Machine-learning estimates, not calculations

formula	functional	work of separation W_sep [J/m^2]
Pm-3m TbZn (110) on Fm-3m HfB12 (110)	surrogate r²SCAN+rVV10	3.74
F-43m AlP (110) on P-3m1 Ho2O2Se (01-11)	surrogate r²SCAN+rVV10	0.99